crystal & symmetry & functional & result \\
\hline
YTi₂Te & I4/mmm & ML-DFT (r2SCAN) & plasma frequency 2.5 eV \\
Sc3VN & Pm-3m & ML-DFT (r2SCAN) & plasma frequency 2.0 eV \\
Ag₅Zn₄Y & P4/mmm & ML-DFT (r2SCAN) & plasma frequency 6.8 eV \\
Ta₃V₈Ir & I4/mmm & ML-DFT (r2SCAN) & plasma frequency 4.4 eV \\
AuBe₁₂ & I4/mmm & ML-DFT (r2SCAN) & plasma frequency 4.9 eV \\
Fe₄CuZn₅ & P4/mmm & ML-DFT (r2SCAN) & plasma frequency 5.7 eV \\
Y₃Pd₂In₄ & P6̄ & ML-DFT (r2SCAN) & plasma frequency 3.1 eV \\
InSb₃Al₃ & I4mm & ML-r²SCAN, from the Fermi surface & mean plasma frequency 4.2 eV \\
Ti₄Mo₂Al₃N₃ & C2/c & ML-DFT (r2SCAN) & plasma frequency 2.7 eV \\
Bi₃Ga₄S₄ & P312 & ML-DFT (r2SCAN) & plasma frequency 2.8 eV \\
AlNi₇Pt₈ & P2/m & ML-DFT (r2SCAN) & plasma frequency 5.0 eV \\
BaSrCu₂ & P6̄m2 & ML-r²SCAN+rVV10 & plasma frequency 3.1 eV \\
Y3Se4 & I-43d & ML-r²SCAN+rVV10 & plasma frequency 2.4 eV \\
Sc2MgZn & Pm & ML-DFT (r2SCAN) & plasma frequency 3.1 eV \\
La2YTiAs4 & P2/m & ML-r²SCAN+rVV10 & plasma frequency 2.9 eV \\
Sr₂Ag₂RuO₆ & C2/m & ML-DFT (r2SCAN) & plasma frequency 0.8 eV \\